Learned estimates of DFT results for possibly hypothetical materials.

ML-r2SCAN+rVV10 gives C6H8Cl2N4 [C2/c] a hole mass of 5.2 m_e.
ML-r2SCAN, averaged at 300 K, over all directions predicts that CsPaO$_3$ [Pm-3m] has a mean hole mass of 1.06 mₑ.
ML-r2SCAN+rVV10 predicts that Ba16Sn7CS32 [P1] has a hole mass of 7.8 m_e.
ML-r2SCAN+rVV10 predicts that H$_2$MoO$_4$ [P2$_1$/c] has a hole mass of 5.1 m_e.
ML-DFT-r2SCAN gives RaSc$_2$(SeO$_3$)$_4$ [P-1] a hole mass of 4.9 m_e.
ML-r2SCAN+rVV10 predicts that TlSnBr$_2$F$_3$ [P2$_1$/m] has a hole mass of 1.52 m_e.
ML-r2SCAN+U gives NbLu$_3$O$_8$ [Cm] a hole mass of 3.15 m_e.
ML-r2SCAN+U predicts that YRu$_8$O$_{16}$ [P-1] has a hole mass of 5.1 m_e.
ML-DFT-r2SCAN gives C36H42O2 [P-1] a hole mass of 8.7 m_e.
ML-r2SCAN+rVV10 gives BeGaAlTe$_2$Se$_2$ [P1] a hole mass of 0.55 m_e.
ML-r2SCAN+U+rVV10 gives LiUO$_2$(BO$_3$) [P2$_1$/c] a hole mass of 3.7 m_e.
ML-DFT-r2SCAN gives Ba$_2$Y$_3$RhF$_{16}$ [P2$_1$/c] a hole mass of 45 m_e.